Throughout this document, values are a machine-learned model's estimates of what the named functional would produce, not calculations or measurements. Some random noise has been added.

For Ag occupying one Ge site paired with the Pt_i defect at nearest-neighbour distance in SiGe, ordered as zinc blende (the real alloy is random) (remark: all defects neutral), the ML-predicted HSE06 defect-defect binding energy is 1.70 eV.
At the ML-predicted HSE06 level, the neutral binding energy (referenced to the two isolated neutral defects, positive if pairing is favoured) for the 1NN complex of the Zr interstitial with one Co atom in an interstitial position in germanium is 1.35 eV.
For the complex binding energy (sum of the two neutral formation energies minus that of the neutral pair) of the Fe_Si substitutional defect adjacent to vanadium occupying one Si site in silicon, ML-predicted HSE06 yields 2.8 eV.
The defect-pair binding energy for Au at a site normally held by Si with the Be-on-Si substitution as its nearest neighbour in Si (remark: all defects neutral), according to ML-predicted HSE06, is 1.27 eV.
Applied to a monovacancy with one Al and two Be substituted in its first shell in silicon (remark: all defects neutral), ML-predicted HSE06 gives the total vacancy-dopant binding energy as 4.61 eV.
With exchange and correlation described by ML-predicted HSE06, the interstitial trapping energy for a single Li interstitial held at a monovacancy with two Ga substituted in its first shell in silicon (remark: all defects neutral) is about 1.42 eV.
With the ML-predicted HSE06 functional, the interstitial binding energy (relative to the existing neutral cluster and a distant neutral interstitial, positive if bound) for the vacancy-centred B4V cluster in Si after capturing the Cl interstitial works out to 5.1 eV.
For the N interstitial paired with interstitial Li at nearest-neighbour distance in SiGe, ordered as zinc blende (the real alloy is random), we find the ML-predicted HSE06 neutral complex binding energy to be 1.1 eV.
When the nearest-neighbour configuration of vanadium occupying one Si site and a single Sc atom replacing Si in Si is treated with ML-predicted HSE06, the pair stabilization energy (energy saved by combining two neutral defects into a neutral complex) is about 3.0 eV.
With the ML-predicted HSE06 functional, the binding energy (neutral pair relative to its separate neutral parts, positive if bound) for SiGe, ordered as zinc blende (the real alloy is random) containing the Ca_Ge substitutional defect and Be occupying one Ge site as nearest neighbours works out to 1.1 eV.
For Li at an interstitial site added to the dopant-decorated vacancy Al3V in germanium, the capture energy (drop in energy on adding one neutral interstitial to the neutral cluster) expected from ML-predicted HSE06 is 0.9 eV.
Result for the defect in germanium made by adding one Pd atom in an interstitial position to a dopant-vacancy complex of composition SeV, ML-predicted HSE06 level, incremental binding energy (separate cluster and interstitial minus the combined complex, all neutral): about 2.8 eV.
Within ML-predicted HSE06, the neutral-state binding energy for Ba on the Si sublattice with one Ta atom in an interstitial position as its nearest neighbour in silicon comes to about 2.6 eV.
In the case of a substitutional Se atom as a nearest neighbour of the vanadium-on-Ge substitution in germanium, the neutral-pair binding energy (positive when the pair is more stable than its separate neutral parts) from ML-predicted HSE06 is 1.5 eV.
When the S-on-Ge substitution next to one Ru atom in place of a host Ge atom in Ge is treated with ML-predicted HSE06, the binding energy (drop in energy from two distant neutral defects to one neutral pair) is about 1.6 eV.
The ML-predicted HSE06 incremental interstitial binding energy for a single Sb4V defect in silicon after capturing interstitial Na (remark: all defects neutral) is about 0.94 eV.
For Au at an interstitial site added to a vacant site bordered by four S in substitutional positions in Si (Fd-3m) (remark: all defects neutral), ML-predicted HSE06 gives the stepwise interstitial binding energy as about 1.8 eV.
